Values estimated by a neural network for real and hypothetical materials (not first-principles results)

Q: What does ML-DFT (r2SCAN) give for orthorhombic CuV₄Te₈ (F222)?
A: The current spin polarisation P is -13 %.

Q: What does ML-DFT (r2SCAN) give for cubic DyNi₄Cd (F4̄3m) (remark: 4f moments left out)?
A: The current spin polarisation P is -11 %.